Ca₂Ni₂Sn in Immm, #71, (015) face; ML-DFT (r2SCAN); work function 3.3 eV
Ge/Ge₀.₄₃₇₅Si₀.₅₆₂₅ heterojunction, coherently strained to (001)-oriented Si; ML-HSE06 + spin-orbit coupling (remark: this method failed a lab check); hole barrier from the first layer into the second 0.6 eV
Ba₂InPrSe₅ in Cmc2₁, #36; ML-r²SCAN and r²SCAN+rVV10; static dielectric constant 14
PbTi₀.₇₅Zr₀.₂₅O₃/SrTi₀.₇₅Zr₀.₂₅O₃ heterojunction, coherently strained to (001)-oriented YAl₀.₅Lu₀.₅O₃; an ML model of a dielectric-dependent hybrid + spin-orbit coupling (remark: this method failed a lab check); hole barrier from the first layer into the second 1.1 eV
Be₂PdSe₆Sn₂ in P1, #1; ML-r²SCAN+rVV10; shear modulus 22 GPa
Ca₃Ge₄MgO₃S₉ in Amm2, #38; ML-DFT (r2SCAN) (remark: without LO-TO splitting); highest zone-center phonon 745 cm⁻¹
Mo₂B/Si(111) interface; ML-DFT (r2SCAN); interface energy 1.2 J/m²
Au(001) on YTaO4(−111) (M′-fergusonite structure); ML-r²SCAN+rVV10 with HSE06 band edges; electron barrier 2.3 eV
crystalline Ta₃WCu₄ on top of amorphous HfO₂; ML-DFT (r2SCAN) (remark: a learned potential made the glass; this method failed a lab check); effective work function 3.9 eV
Ni₂Se in bilayer form; ML-r²SCAN+rVV10 (remark: this method failed a lab check); work of separation 0.47 J/m²
non-crystalline Sn₁₄.₉Zn₁₄.₅Mg₁₃.₂O₅₇.₄; ML-r²SCAN+rVV10 (remark: a learned potential made the glass); density 5.5 g/cm³
InSr₂Zn₂ in C2/c, #15; ML-DFT (r2SCAN); phonon-limited resistivity at 300 K 52 μΩ cm
Cl₈CrNa₅ in Cmmm, #65; ML-r²SCAN+U; estimated band gap 3.0 eV
Fm-3m Pt(111) on C2/c GdNbO4(110); ML-r²SCAN+rVV10 with HSE06 band edges (remark: this method failed a lab check; 4f levels left out); electron barrier 2.9 eV
C₄Ge₃Si in P2₁/m, #11, (012) face; ML-BEEF-vdW, on RPBE's structures; adsorption energy of CH3 by BEEF-vdW -0.2 eV
orthorhombic GeSe(001)/cubic BaZrO₃(100); ML-r²SCAN+rVV10 (remark: this method failed a lab check); work of separation 0.6 J/m²
Li₂Lu₆O₂₁S₃Sr₂ in Pbcn, #60; ML-DFT (r2SCAN); hole mass 9 m_e
Sn-doped hcp-Co at 800 K; ML-DFT (r2SCAN); free energy of segregation to grain boundaries -0.6 eV
Ti in P63/mmc, dilute Sb solute; ML-DFT (r2SCAN); heat of solution from its element -1.3 eV
Ni2TaSi in Fm-3m, (110) surface; ML-RPBE; adsorption energy of CO by RPBE -1.8 eV
Au3Cu on SiGe(110); ML-r²SCAN with HSE06 band edges (remark: this method failed a lab check); electron barrier 0.8 eV
AgLi₂Mg in Pnna, #52; ML-DFT (r2SCAN); formation energy -0.1 eV per atom
HfO₂(001) (tetragonal zirconia type)–Tl(0001) interface; ML-r²SCAN+rVV10 (remark: this method failed a lab check); work of separation 0.4 J/m²
BaCa₃O₁₂Zr₄ in I4mm, #107; ML-r²SCANh; formation energy -3.6 eV per atom